Within ML-r²SCAN+rVV10 with HSE06 band edges, Fm-3m KH(110) on Fm-3m NaI(100) is found to have a VBM of the film relative to the substrate of 0.29 eV.
Cesium vacancy migration in Cs2RbAl3Si3 (No. 193) (path: the easiest) was studied in ML-r²SCAN on a learned potential's paths, where its migration barrier equals 0.47 eV.